A machine-learned model estimated all of the following values to approximate the stated functional; they are not calculations or measurements. Some random noise has been added.

In the case of the B interstitial added to a monovacancy with three As substituted in its first shell in diamond-cubic Ge (Fd-3m) (remark: all defects neutral), the interstitial trapping energy from surrogate hybrid DFT (HSE06) is 3.7 eV.
Q: What is the surrogate hybrid DFT (HSE06) binding energy (positive if they attract) (between neutral defects) for the Pt–Hf complex (Pt<sub>Si</sub>–Hf<sub>i</sub>) in zincblende GeSi (F-43m, an ordered alloy)? A: 2.3 eV.
Method: surrogate DFT (r2SCAN); property: separation energy per unit area (after relaxation, impurity kept on the side that minimizes the energy); structure: the Ir (111)/B-ended VB2 (0001) stack with S at 13.0 atoms per nm² between the layers (remark: not checked against measurements); value: about 0.85 J/m^2.
Based on surrogate hybrid DFT (HSE06), the complex binding energy (positive if bound) for neutral defects for Br at the O position adjacent to S at the O position (BrO–SO) in α-quartz GeO2 (P3121) is estimated at about -0.3 eV.
Property: binding energy (positive if they attract) (between neutral defects); system: a H_P-W_Ga pair in zinc blende gallium(III) phosphide (F-43m); surrogate hybrid DFT (HSE06) value: 0.4 eV.
In the case of an interstitial vanadium atom in the interfacial region of a-Sc0.9Al0.1O1.5/Si (001) (remark: an idealized interface; a learned potential made the glass), the interface segregation energy (lowest-energy interface site minus semiconductor bulk site) from surrogate DFT (r2SCAN) is -1.5 eV.
The short answer is that the surrogate hybrid DFT (HSE06) association energy (positive if bound) for neutral pair from neutral constituents for the Ga_Si-Zr_i complex in zincblende SiGe (F-43m, compositionally ordered alloy) is about 1.4 eV.
According to surrogate DFT (r2SCAN), the dopant segregation energy for Mg on a host lattice site at the interface of a-Zn0.7Zr0.3O1.3 on Si (001) (remark: an idealized interface; a learned potential made the glass) equals -1.60 eV.
